Approximate values from a learned model:

ML-r2SCAN+rVV10 shifted to the HSE06 gap gives C10H20I8S4 in P-1 a refractive index n (λ = 589 nm) of 2.45.
ML-r2SCAN shifted to the HSE06 gap gives ordered YMg0.5Cd0.5SbO in P4/mmm a refractive index n (λ = 589 nm) of 3.88.
ML-r2SCAN+rVV10 shifted to the HSE06 gap gives H24C23BrN7O8 in P42cm a refractive index n (λ = 589 nm) of 1.81.
ML-r2SCAN shifted to the HSE06 gap gives CuO6PdSr3 in C2/c a refractive index n (λ = 589 nm) of 2.24.